amorphous As58Sr32La10 oxide was studied in an ML model of a learned potential, where its mass per unit volume equals 4.28 g cm⁻³. non-crystalline In₃₈.₆Ta₂O₅₂.₃N₇.₁ was studied in an ML model of a learned potential, where its mass per unit volume equals 5.13 g cm⁻³. amorphous SiLaAlON (19.4 at.% Si, 15.1 at.% La, 4.3 at.% Al, 48.4 at.% O and 12.9 at.% N) was studied in an ML model of a learned potential, where its mass per unit volume equals 4.37 g cm⁻³. non-crystalline germanium-arsenic-tellurium (4 at.% Ge, 6 at.% As and 90 at.% Te) was studied in an ML model of a learned potential, where its mass per unit volume equals 5.73 g cm⁻³. non-crystalline Si₁₆La₁₅.₂Y₇Ti₂.₉O₃₅.₄N₂₃.₆ was studied in an ML model of a learned potential, where its mass per unit volume equals 4.84 g cm⁻³. Within an ML model of a learned potential, amorphous Si39Y34La14Mg13 oxide is found to have a mass per unit volume of 4.18 g cm⁻³. non-crystalline germanium-silicon-arsenic-selenium (9 at.% Ge, 12 at.% Si, 10 at.% As and 69 at.% Se) was studied in an ML model of a learned potential, where its mass per unit volume equals 3.65 g cm⁻³. Within an ML model of a learned potential, non-crystalline germanium-arsenic-selenium (21 at.% Ge, 38 at.% As and 41 at.% Se) is found to have a mass per unit volume of 4.34 g cm⁻³. amorphous Mg58Al38As4 oxide was studied in an ML model of a learned potential, where its mass per unit volume equals 2.96 g cm⁻³. non-crystalline Y-La-Ge-O (cation ratio Y:La:Ge = 44:38:18) was studied in an ML model of a learned potential, where its mass per unit volume equals 5.25 g cm⁻³. Within an ML model of a learned potential, non-crystalline germanium-tellurium-selenium (25 at.% Ge, 64 at.% Te and 11 at.% Se) is found to have a mass per unit volume of 5.15 g cm⁻³. Within an ML model of a learned potential, amorphous Si88Al7Ti5 oxide is found to have a mass per unit volume of 2.19 g cm⁻³. amorphous Sb77Al23 oxide was studied in an ML model of a learned potential, where its mass per unit volume equals 4.20 g cm⁻³. non-crystalline Si₂₇.₄Ti₇.₃O₅₇.₅N₇.₈ was studied in an ML model of a learned potential, where its mass per unit volume equals 2.53 g cm⁻³. Within an ML model of a learned potential, non-crystalline Si₂₈.₁Al₇.₄Sc₃.₅O₃₇.₈N₂₃.₂ is found to have a mass per unit volume of 2.78 g cm⁻³. Within an ML model of a learned potential, non-crystalline arsenic-tellurium-selenium (28 at.% As, 25 at.% Te and 47 at.% Se) is found to have a mass per unit volume of 4.68 g cm⁻³.